Approximate values from a learned model for real and hypothetical materials (not first-principles results).

Calculations on Ge migration by the vacancy mechanism in HfCd4Ge2Te4S8 (I-4) (charge: 2, path: the easiest) with ML-HSE06 on a learned potential's paths yield a diffusion energy barrier of 1.3 eV.

Calculations on SiZrOxNy glass (Si:Zr = 93:7, O:N = 5:95) with ML-r2SCAN (remark: a learned potential made the glass) yield a zero-frequency dielectric constant of 9.

With ML-r2SCAN, we obtain for SrB5C2P3 (Cmcm) a compression modulus of 121 GPa.

Calculations on I4/mmm WSi2(101) on P3221 SiO2(10-10) with ML-r2SCAN+rVV10 (remark: this method failed a lab check) yield an interfacial work of separation of 2.3 J/m^2.